Estimates, from a fitted model

For each compound: ML-estimated fundamental band gap [eV]; ML-estimated formation enthalpy per atom [eV/atom]; ML-estimated bulk modulus K [GPa]; ML-estimated θ_D [K]
FeBi(MoO3)3: 0.85 -1.85 160 412
Ba1 Cd1 Se2 (space group Pmc2_1, orthorhombic): 2.26 -1.50 41 194
In0.45Co3Sn1.55S2: 0.28 -0.39 100 340
Cu1 Hg1 S4 Sn1 Tl1: 1.23 -0.38 46 198
Rb0.4Li0.6Cl (space group Fm-3m, cubic): 8.51 -2.19 22 247
Na1 Se2 Y1: 3.23 -1.95 41 267
Bi1 Br3 H1 O10 Rb1: 3.81 -0.47 27 218
Ba2.1Ca0.9V2Se4O16: 2.85 -2.05 46 306
Nb1.6Ta0.4AgPS10: 1.68 -0.62 24 220
Ag1 K2 O4 V1: 2.84 -1.95 39 250
ZrSe2.97S0.03: 1.15 -1.31 42 225
Pr1 Rb1 S4 Sn1: 2.61 -1.46 25 196
Na2AgAsS4: 2.32 -0.63 29 217
FeBr0.98Cl1.02: 3.57 -1.01 22 186
Rb2CdS0.02Se1.98O6: 4.78 -1.47 40 262
Cs2 H9 Re1: 5.07 -0.24 13 161
Cl1 O2 P1 Pb1: 3.82 -1.73 43 232
CuGa0.16Cr0.84O2: 3.03 -1.71 160 456
Br0.9F0.1Hg: 2.46 -0.57 19 106
Ba2 In1 O5 Y1 (space group Cmc2_1, orthorhombic): 3.80 -2.94 100 338
Bi1 P2 Rb1 Te6: 0.73 -0.27 20 134
Hg3 La1 P3: 0.51 -0.44 54 201
Ca3 Cl1 O10 P3 (space group Pca2_1, orthorhombic): 7.29 -3.04 77 498
AgAlSiTe4: 1.72 -0.33 32 189
Fe4 S24 Sb3 Se6 Te1: 1.44 -0.20 19 204
Cl1 S2 Tl1: 2.34 -0.43 18 144
Li1.9Ag0.1S: 3.70 -1.41 41 487
Pr0.2La0.8ZnAsO: 1.38 -1.99 80 321
K0.8Rb0.2LaGeS4: 3.37 -1.52 25 220
calcium arsenide (Ca3As2): 1.56 -1.28 45 296
Bi1 Cd1 Rb1 Se3: 1.33 -0.73 22 151
Bi1 C1 O3: 3.26 -1.36 73 294